These calculated values have been blurred a little, so none is exact

approximate HSE predicts that a pair made of a substitutional Ge impurity at the Si site and an O interstitial in beta-trisilicon tetranitride [P63/m, No. 176] (remark: the host may rearrange around Ge_Si–O_i(-2)) has a (2-/0) thermodynamic transition level above the valence band edge of 2.07 eV.
approximate HSE gives Si on Al's site in alpha-Al2O3 [R-3c] (remark: some electrons of Si_Al(-2) may be the host's own; some electrons of Si_Al(-3) may be the host's own) a (3-/2-) thermodynamic transition level above the valence band edge of 7.71 eV.
approximate HSE predicts that Be on Si's site next to Ga on Si's site in 4H-SiC [P63mc] has a (-/0) thermodynamic transition level above the valence band edge of 0.73 eV.
approximate HSE predicts that a pair made of an O monovacancy and an O monovacancy in zircon-type ZrSiO4 has a (3-/2-) thermodynamic transition level above the valence band edge of 5.9 eV.
approximate HSE gives a pair made of a substitutional N impurity at the O site and a substitutional N impurity at the O site in alpha-quartz silicon(IV) oxide [P3221, No. 154] (remark: the host may rearrange around N_O–N_O(+3); N_O–N_O(+3) may not be converged; the host may rearrange around N_O–N_O(+2)) a (2+/3+) thermodynamic transition level above the valence band edge of 0.16 eV.
approximate HSE gives a pair made of a substitutional C impurity at the O site and a substitutional Hf impurity at the Zr site in m-zirconium(IV) oxide a (2-/+) thermodynamic transition level above the valence band edge of 2.8 eV.
approximate HSE predicts that a pair made of a substitutional Lu impurity at the Hf site and a substitutional Zr impurity at the Hf site in monoclinic hafnium(IV) oxide [P21/c, No. 14] has a (0/+) thermodynamic transition level above the valence band edge of -0.05 eV.
approximate HSE predicts that a pair made of a substitutional Ge impurity at the La site and a substitutional Hf impurity at the La site in hexagonal lanthanum sesquioxide (remark: the host may rearrange around Ge_La–Hf_La(0); the host may rearrange around Ge_La–Hf_La(-2)) has a (2-/0) thermodynamic transition level above the valence band edge of 4.04 eV.
approximate HSE gives a pair made of a substitutional Al impurity and a substitutional Al impurity in carbon (C) [Fd-3m, No. 227] a (-/0) thermodynamic transition level above the valence band edge of 3.65 eV.
approximate HSE predicts that a pair made of a substitutional Ge impurity at the Ga site and an O monovacancy in monoclinic gallium sesquioxide (remark: Ge_Ga–v_O(+3) has rearranged away from the named sites) has a (+/3+) thermodynamic transition level above the valence band edge of 1.71 eV.
approximate HSE predicts that a pair made of a substitutional Ca impurity at the Y site and an Y monovacancy in bixbyite yttrium sesquioxide (remark: the host may rearrange around Ca_Y–v_Y(0); the host may rearrange around Ca_Y–v_Y(-1)) has a (-/0) thermodynamic transition level above the valence band edge of 1.69 eV.
approximate HSE gives a pair made of a substitutional La impurity at the Hf site and a substitutional Mg impurity at the Hf site in hafnium zirconate (HfZrO4) [Pc, No. 7] (modeled as an ordered alloy) (remark: the host may rearrange around La_Hf–Mg_Hf(+1)) a (0/+) thermodynamic transition level above the valence band edge of 0.69 eV.
approximate HSE predicts that a pair made of a substitutional La impurity at the Ca site and interstitial F in calcium difluoride (CaF2) [Fm-3m, No. 225] (remark: the host may rearrange around La_Ca–F_i(-1); the host may rearrange around La_Ca–F_i(-2)) has a (2-/-) thermodynamic transition level above the valence band edge of 9.6 eV.
approximate HSE predicts that a pair made of a substitutional Si impurity at the Ga site and a H interstitial in zinc-blende gallium monophosphide [F-43m, No. 216] has a (0/2+) thermodynamic transition level above the valence band edge of 0.93 eV.
approximate HSE predicts that a pair made of a P antisite on the In site and a substitutional Se impurity at the P site in zinc-blende indium monophosphide [F-43m, No. 216] (remark: at or just beyond a band edge in HSE06) has a (2+/3+) thermodynamic transition level above the valence band edge of 0.28 eV.
approximate HSE predicts that a pair made of a substitutional Ca impurity at the Ga site and a H interstitial in wurtzite gallium mononitride has a (0/+) thermodynamic transition level above the valence band edge of -0.01 eV.
approximate HSE gives a pair made of a substitutional Al impurity and the vacancy in elemental silicon-I a (-/0) thermodynamic transition level above the valence band edge of 0.65 eV.
approximate HSE gives a pair made of a substitutional B impurity at the Mg site and a substitutional Li impurity at the Mg site in rock-salt magnesium monoxide a (-/0) thermodynamic transition level above the valence band edge of 6.35 eV.
approximate HSE gives As on Ga's site next to Se on As's site in zinc-blende GaAs [F-43m] (remark: at or just beyond a band edge in HSE06) a (-/+) thermodynamic transition level above the valence band edge of 1.29 eV.
approximate HSE gives a pair made of a substitutional Ca impurity at the Al site and a substitutional Zr impurity at the Al site in wurtzite aluminium nitride a (0/+) thermodynamic transition level above the valence band edge of 0.73 eV.
approximate HSE predicts that a pair made of a substitutional Hf impurity at the Ge site and a substitutional Y impurity at the Ge site in α-quartz germanium(IV) oxide [P3121, No. 152] (remark: Hf_Ge–Y_Ge(0) is lower with its parts further apart; Hf_Ge–Y_Ge(-1) is lower with its parts further apart) has a (-/0) thermodynamic transition level above the valence band edge of 1.84 eV.
approximate HSE predicts that a pair made of a substitutional S impurity and a substitutional Sn impurity in diamond-cubic germanium [Fd-3m, No. 227] has a (+/2+) thermodynamic transition level above the valence band edge of 0.19 eV.